{"formula": "ZrO(OH)₂", "sg": "P2₁/c", "case": "V(O) (q = 0), O-rich", "xc": "ML-DFT-r2SCAN", "E_form [eV]": 4.20}
{"formula": "Mn₂Ru₂RhSn", "sg": "P3̄m1", "case": "V(Mn) (q = 0), Mn-rich", "xc": "ML-DFT-r2SCAN", "E_form [eV]": 2.00}